# Approximate values from a learned model

Within ML-r2SCAN+rVV10, amorphous (MgO)0.409(SrO)0.287(Al2O3)0.105(ZrO2)0.199 (remark: a learned potential made the glass) is found to have a Young's modulus of 97 GPa.

B3C3N2 (No. 115) was studied in ML-r²SCAN, where its estimated electronic band gap equals 0.08 eV.

BaRh6Ge4 (No. 187) was studied in ML-r²SCAN, where its shear modulus equals 78 GPa.

Mn3La4O9 (No. 146) (carriers: electrons) was studied in ML-HSE06 with spin-orbit coupling where it matters, over all directions, where its electron band mass equals 0.69 m₀.

Within ML-r²SCAN, Ir at infinite dilution in Nb (No. 229) is found to have an impurity solution energy relative to its pure element of -1.84 eV.

A missing fluorine atom (v_F) in KBF4 (No. 62) was studied in ML-DD-RSH-CAM (remark: further charges may be stable), where its (0/+) defect level above the top of the valence band equals 8.97 eV.

Within ML-r2SCAN+rVV10 with HSE06 band edges, the I-42m Cu2CdSnS4(001)/P3221 SiO2(01-11) heterointerface is found to have a valence band discontinuity ΔE_v (positive if higher in Cu2CdSnS4) of 3.69 eV.

Within an ML model of a dielectric-dependent hybrid with spin–orbit coupling, the AgTaO3/AgNbO3 heterojunction, strained to GdScO3 (001) (remark: this method failed a lab check) is found to have a valence band discontinuity ΔE_v (positive if higher in AgTaO3) of -0.23 eV.

wurtzite-stannite Ag2HgSnSe4 was studied in ML-r²SCAN, where its ΔH_f equals -0.28 eV atom⁻¹.

Within ML-r2SCAN+rVV10, single-layer BiOCl contacted by CuZn(110) is found to have an energy per unit area to separate the interface into unrelaxed slabs of 0.29 J/m^2.

amorphous Si26Ge7Se67 was studied in ML-r2SCAN+D3 (remark: a learned potential made the glass), where its estimated bandgap energy with band tails omitted equals 2.16 eV.

Within ML-r²SCAN, crystalline Ni3Ru on a-Al2O3, with 7 interfacial O atoms per nm² (remark: a learned potential made the glass; this method failed a lab check) is found to have an effective work function of 6.19 eV.

Within ML-r2SCAN+rVV10, amorphous N58H42 (ρ = 1.738 g/cm³) (remark: a learned potential made the glass) is found to have a Young's modulus of 52.7 GPa.

Within ML-r2SCAN+rVV10 with HSE06 band edges, single-layer α-In2Se3 (tetrahedral In down) contacted by Au(100) (remark: this method failed a lab check) is found to have a barrier height Φ_Bn of 0.42 eV.

Sr2FeGe2O7 (No. 113) (T = 300 K) was studied in ML-r2SCAN+U, where its isotopically pure lattice thermal conductivity equals 1.13 W m⁻¹ K⁻¹.

Li6Ac2O5(O2) (No. 2) was studied in ML-HSE06, where its estimated electronic band gap equals 5.01 eV.

Within ML-r²SCAN, SrBeSi2N4 (P-1) is found to have a hole effective mass of 1.50 m₀.

Within ML-r²SCAN, FePaSi2O8 (I-4m2) is found to have a static relative permittivity of 21.4.

Within ML-r²SCAN, a (001) slab of BaLaBi2 (No. 38) is found to have a surface formation energy of 0.45 J/m^2.

the Hg0.0625Mg0.9375S0.6875Se0.3125/In0.1875Al0.0625Ga0.75As0.25P0.75 heterojunction, strained to GaAs (001) was studied in ML-HSE06 with spin–orbit coupling (remark: this method failed a lab check), where its valence band discontinuity ΔE_v (positive if higher in Hg0.0625Mg0.9375S0.6875Se0.3125) equals -1.60 eV.

A (100) slab of Rb3Ba2USe6 (No. 12) (from the bulk band edges) was studied in ML-r2SCAN+rVV10, where its ionization potential (IP) equals 3.97 eV.

Within ML-HSE06, a (001) slab of CaW2TeO9 (No. 4) (from the bulk band edges) is found to have an ionization potential (IP) of 9.07 eV.

Within ML-r²SCAN, Rh3Se8/InGaP2(110) is found to have an interface energy E_int of 0.43 J/m^2.

P4/nmm BaZrN2(001) on F-43m GaAs(100), fit 2 was studied in ML-r2SCAN+rVV10 (remark: this method failed a lab check), where its work of separation equals 1.32 J/m^2.